Machine-learning estimates, not calculations

[estimated r²SCAN+rVV10] hexagonal cobalt(10-10)/chromium monoboride (010): work of separation W_sep = 5.02 J m⁻²
[estimated r²SCAN+rVV10] pentavanadium trisilicide (101)/silver tetrafluoroaurate (101) (remark: this method failed a lab check: work of separation): work of separation W_sep = 3.54 J m⁻²
[estimated r²SCAN+rVV10] vanadium(110)/lutetium stannate (110) (remark: this method failed a lab check: work of separation): work of separation W_sep = 2.6 J m⁻²
[estimated r²SCAN+rVV10] lithium antimonide (100)/magnesium telluride (10-10): work of separation W_sep = 0.76 J m⁻²
[estimated r²SCAN+rVV10] P21/m Ta2Se3(10-1) on R-3m NaYS2(0001) (remark: this method failed a lab check: work of separation): work of separation W_sep = 0.3 J m⁻²
[estimated r²SCAN+rVV10] hafnium monosilicide (210)–calcium(111) interface (remark: this method has passed no lab check, and failed one on pairs that react): work of separation W_sep = 1.86 J m⁻²
[estimated r²SCAN+rVV10] bismuth oxychloride (001)–CuAu(101) interface (remark: this method failed a lab check: a work of adhesion's change between two substrates): work of separation W_sep = 0.43 J m⁻²
[estimated r²SCAN+rVV10] Imm2 Cu2GeTe3(101) on Cmcm Hf3AlN(001): work of separation W_sep = 2.17 J m⁻²
[estimated r²SCAN+rVV10] yttrium orthosilicate (10-1)/wurtzite copper(I) iodide (10-10): work of separation W_sep = 0.46 J m⁻²
[estimated r²SCAN+rVV10] chromium monoboride (010)/rubidium chloride (100) (remark: this method failed a lab check: work of separation): work of separation W_sep = 0.27 J m⁻²
[estimated r²SCAN+rVV10] Pm-3m Ti3InN(111) on Fm-3m Au(111): work of separation W_sep = 3.56 J m⁻²
[estimated r²SCAN+rVV10] Fm-3m ZrB12(100) on Pnma Ni3B(011): work of separation W_sep = 4.33 J m⁻²
[estimated r²SCAN+rVV10] Cu3Al(100)/silicon(111) (remark: this method failed a lab check: work of separation): work of separation W_sep = 2.7 J m⁻²
[estimated r²SCAN+rVV10] silicon(110)/barium tungstate (001): work of separation W_sep = 0.96 J m⁻²
[estimated r²SCAN+rVV10] Fm-3m KCl(100) on I-42d ZnSnSb2(100): work of separation W_sep = 0.16 J m⁻²
[estimated r²SCAN+rVV10] manganese arsenide (10-10)/gold(111): work of separation W_sep = 1.55 J m⁻²
[estimated r²SCAN+rVV10] ZrRu(100)/trimolybdenum silicide (100): work of separation W_sep = 4.77 J m⁻²
[estimated r²SCAN+rVV10] cobalt monoboride (110)/ScPd3(100): work of separation W_sep = 3.99 J m⁻²
[estimated r²SCAN+rVV10] P6/mmm MgB2(10-10) on R-3m BaNiF6(11-20) (remark: this method failed a lab check: work of separation): work of separation W_sep = 4.41 J m⁻²
[estimated r²SCAN+rVV10] platinum(111)/lead selenide (110) (remark: this method failed a lab check: work of separation): work of separation W_sep = 1.64 J m⁻²
[estimated r²SCAN+rVV10] yttrium phosphate (100)/LiRhO2(0001): work of separation W_sep = 0.62 J m⁻²
[estimated r²SCAN+rVV10] TaMoN(001)/sodium chloride (100) (remark: this method failed a lab check: work of separation): work of separation W_sep = 0.46 J m⁻²
[estimated r²SCAN+rVV10] I4/mcm Cr5B3(101) on P63/mmc Pm(0001): work of separation W_sep = 3.76 J m⁻²
[estimated r²SCAN+rVV10] calcium carbonate (10-14)/magnesium oxide (100): work of separation W_sep = 0.66 J m⁻²
[estimated r²SCAN+rVV10] AlB2-type yttrium disilicide (10-10)/magnesium diboride (10-11): work of separation W_sep = 2 J m⁻²
[estimated r²SCAN+rVV10] I4/m Zr5Te4(110) on Pm-3m NdCd(100): work of separation W_sep = 1.62 J m⁻²
[estimated r²SCAN+rVV10] titanium aluminide (001)/CaTi2O4(001): work of separation W_sep = 2.88 J m⁻²
[estimated r²SCAN+rVV10] niobium-germanium(110)/MgCu2(100): work of separation W_sep = 3.6 J m⁻²
[estimated r²SCAN+rVV10] cobalt monogermanide (110)/terbium nitride (100) (remark: this method failed a lab check: work of separation): work of separation W_sep = 1.92 J m⁻²
[estimated r²SCAN+rVV10] Pm-3m ScPt3(110) on P4/nmm PrOCl(001) (remark: this method failed a lab check: work of separation): work of separation W_sep = 0.9 J m⁻²
[estimated r²SCAN+rVV10] zinc aluminum selenide (001)/titanium dioxide (112) (I41/amd): work of separation W_sep = 1.03 J m⁻²
[estimated r²SCAN+rVV10] Hf(0001) on In2O3(0001) (corundum structure) (remark: this method failed a lab check: a work of adhesion's change between two substrates): work of separation W_sep = 4.9 J m⁻²